# Predictions of a model fitted to DFT for real and hypothetical materials (not simulated directly)

When O on F's site in SnF4 [I4/mmm] is calculated with ML-DD-RSH-CAM (remark: further charges may be stable), the (0/-) acceptor level above the valence band is 6.38 eV.

When a-Ta₂O₅-SiO₂-ZnO (molar ratio 44.9:42:13) is calculated with ML-r2SCAN (remark: a learned potential made the glass), the estimated E_gap (incl. tail states) is 3.76 eV.

We ran ML-r2SCAN+rVV10 with HSE06 band edges on Pbcm CaNb2O4(100) on Pn-3m Cu2O(110) and found that its VBO (CaNb₂O₄ relative to Cu₂O) is 1.02 eV.

We ran ML-r2SCAN on La₂Mg₆Ag₃ [P-62m, no. 189] and found that its free-carrier plasma frequency is 3.59 eV.

We ran ML-r2SCAN+rVV10 with HSE06 band edges on the CaNb₂O₆(100)/Cu₃NbSe₄(110) interface, fit 2 and found that its VBO (CaNb₂O₆ relative to Cu₃NbSe₄) is -2.08 eV.

We ran ML-r2SCAN+rVV10 with HSE06 band edges on the cubic CuI(110)/MgSe(100) interface and found that its VBO (CuI relative to MgSe) is 0.65 eV.

When amorphous Sb47Ti44Sc9 oxide is calculated with ML-r2SCAN (remark: a learned potential made the glass), the E_form is -2.39 eV/atom.

We ran ML-r2SCAN+rVV10 on Re₂TcI₁₂N₃ [I4, no. 79] and found that its formation energy is -0.06 eV/atom.

We ran ML-r2SCAN on Pm and Sm on each other's sites in LiPmSmGa [P4mm] (charge: 0) and found that its antisite pair formation energy (nearby sites) is -0.08 eV.

We ran ML-r2SCAN on CsAlS₂ [C2/c, no. 15] and found that its ε_elec from r2SCAN is 3.39.

We ran ML-r2SCAN on Np₂PdGe₄SbTe [P4mm, no. 99] and found that its modulus of elasticity in shear is 41.4 GPa.

When the TiN–GaN(0001) interface is calculated with ML-r2SCAN, the interface energy E_int is 1.12 J/m^2.

We ran ML-HSE06 on vanadium incorporated on the Hf sublattice in Mg₂HfO₄ [Pbam, no. 55] (remark: further charges may be stable) and found that its (+/0) donor level above the valence band is 1.71 eV.

We ran ML-r2SCAN on W₆O₇ [P-1, no. 2] and found that its bulk modulus K is 211 GPa.

We ran ML-r2SCAN+rVV10 with HSE06 band edges on the V(Bi) defect in Sr₆Bi₂AsP [P2₁/c, no. 14] (remark: further charges may be stable) and found that its (+/0) donor level above the valence band is 1.26 eV.

We ran ML-r2SCAN+rVV10 on FeAlO₂(OH)₂ [R3m, no. 160] and found that its modulus of elasticity in shear is 62 GPa.

When the CaTl₃As₈Rh₈ (0001) surface [P-3m1, no. 164] is calculated with ML-r2SCAN, the electron work function is 3.72 eV.

We ran ML-r2SCAN, quasi-harmonic to first order on MnHfTi₃N₄ [P4/nmm, no. 129] and found that its r²SCAN orientation-averaged coefficient of linear thermal expansion at 300 K is 7.6 ppm/°C.

When GaIn₃₁Sb₁₆P₁₆ [C2, no. 5] is calculated with ML-HSEsol, the estimated bandgap energy is 0.72 eV.

When Er₃Ga₂CoS₈ [P6₃, no. 173] is calculated with ML-r2SCAN+rVV10, the r2SCAN-BTE orientationally averaged lattice thermal conductivity at 300 K in the isotopically pure limit is 0.99 W/(m K).

When the Ti₂AlC(0001)/YBO₃(100) interface is calculated with ML-r2SCAN+rVV10 with HSE06 band edges (remark: this method failed a lab check), the n-type SBH is 2.04 eV.

We ran ML-r2SCAN+rVV10 on the C₈H₄Br₃N (100) surface [P2₁/c, no. 14] and found that its VBM depth below vacuum is 5.91 eV.

When a dilute Pd impurity in β-W is calculated with ML-r2SCAN, the E_sol relative to the pure solute element is 0.66 eV.

When La₂YYbS₆ [P2₁/c, no. 14] is calculated with ML-r2SCAN (remark: without LO-TO splitting), the highest phonon wavenumber at q = 0 (without LO–TO splitting) is 319 cm-1.